Ca5RhAu in C2/c
functional: ML-r²SCAN
lowest plasma frequency: 2.14 eV

C$_{15}$H$_{23}$AlSi in P6$_3$/mmc
functional: ML-r2SCAN + spin-orbit coupling
conduction spin splitting: 0.0 meV

NaNiF$_4$ in P2$_1$/c
functional: ML-r2SCAN+U
distance to the next conduction band of its spin: 0.01 eV

Ba$_2$Ga$_7$Ni$_5$ in Cm
functional: ML-r²SCAN
reflectance (650 nm): 57.1 %